A fitted model's guesses:

C15H14ClO in Cc by ML-r2SCAN+rVV10 => E(VB) − E(VB−1) 0.00 eV
potassium platinum protactinium selenide KPtPaSe3 in Cmcm, #63 by ML-r2SCAN => E(VB) − E(VB−1) 0.02 eV
CeCs2Sb2O6 in C2/m, #12 by ML-r2SCAN+rVV10 => E(VB) − E(VB−1) 0.57 eV
Na2CO3·10H2O in Cc, #9 by ML-r2SCAN+rVV10 => E(VB) − E(VB−1) 0.00 eV